Machine-learning estimates, not calculations

Q: What does ML-estimated HSE06 give for S on F's site next to Ti on Ca's site in CaF2 (Fm-3m) (remark: shallow levels aren't counted)?
A: The E<sub>c</sub> − ε(+2/+1) is 6.27 eV.

Task: estimate the ML-HSE06 result for calcium at the hafnium position complexed with indium at the hafnium position in HfO<sub>2</sub> (Pca2<sub>1</sub>) (remark: shallow levels aren't counted).
Answer: ε(+1/0) − E<sub>v</sub> 0.58 eV